Surrogate-model predictions

Compound	Symmetry	Theory	Result
Zn12Cu3Ag4GeAu20	Pmm2	ML-r²SCAN	elastic constant C33 164 GPa
Ca-Au-Ga compound Ca4AuGa	C2/c	ML-r²SCAN	density of states at the Fermi level 0.72 per eV per atom
Y4Si2F	Imma	ML-r²SCAN	Im ε_inter at ħω = 1.5 eV 13.1
GaAs–In0.125Ga0.875As0.25P0.75 heterointerface on a (001) InP substrate	-	ML-HSE06 with spin–orbit coupling	predicted band gap Eg of In0.125Ga0.875As0.25P0.75 1.02 eV
Ca-Pt-Cr compound CaPt2Cr	Fm-3m	ML-r²SCAN	max. phonon frequency 268 cm^-1
Au7Zr2Hf28C15S8	P4/mmm	ML-r²SCAN	B/G 1.79
Mg3CdSe4	I-42m	ML-r²SCAN	optical anisotropy Δn 0.006
Ta-Ru compound Ta4Ru5	I4/mmm	ML-r²SCAN	minimum principal-axis bare plasma energy ħω_p,min 2.53 eV
SbSe2O6	R3	ML-r2SCAN+rVV10	ρλ along the worst axis 234 ×10⁻¹⁶ Ω m²
Sr-Pt-Sn compound Sr2Pt2Sn	C2/c	ML-r²SCAN	Im ε_inter at ħω = 1.5 eV 18.3
cerium tantalate(11-1) surface	C2/c	ML-r2SCAN+U	predicted band gap energy at the crystal face 1.40 eV
thallium indium gallium fluoride (TlIn2GaF6)	P-1	ML-r²SCAN	energy separation to the next conduction band 0.89 eV